Crystal  Space group  Theory  Result
Ca4BeSe5  P3m1  ML-r2SCAN meta-GGA  r2SCAN electronic dielectric constant 4.7
ScSbO3  P21/m  ML-r2SCAN and r2SCAN+rVV10  ε$_∞$ 4.8
LiBi$_2$PO$_6$  R3, no. 146  ML-r2SCAN meta-GGA  r2SCAN electronic dielectric constant 4.9
TlSc$_5$O$_8$  C2/m, no. 12  ML-HSE06 hybrid DFT  ε$_∞$ 4.2
La$_3$AlSe$_6$  Cmc2$_1$, no. 36  ML-r2SCAN and r2SCAN+rVV10  ε$_∞$ 6.2
TiRuTe  F-43m  ML-r2SCAN meta-GGA  r2SCAN electronic dielectric constant 18
YNaO2  C222  ML-r2SCAN meta-GGA  ε$_∞$ 3.3
Ag$_2$ZnSiSe$_4$  I$\bar{4}$2m, no. 121  ML-r2SCAN meta-GGA  r2SCAN electronic dielectric constant 7.2